Neural-network predictions for known or invented materials.

We ran ML-DFT-r2SCAN on YRh2Al3 (space group P6/mmm) and found that its estimated Eg^SOC is 0.0 eV.